Rough figures, taken from calculations and perturbed at random

| compound | symmetry | system | method | remark | result |
|---|---|---|---|---|---|
| α-Al2O3 | - | C at an O site next to C in place of one O atom | approximate HSE06 | a level of C_O–C_O may be missing | energy gain upon C_O(0) + C_O(+2) → C_O–C_O(+2) 5.7 eV |
| monoclinic HfO2 | P21/c | nearest-neighbor pair of tantalum in place of one hafnium atom and a La_Hf substitution | approximate HSE06 | - | -1/-2 charge-state transition energy above the VBM 5.43 eV |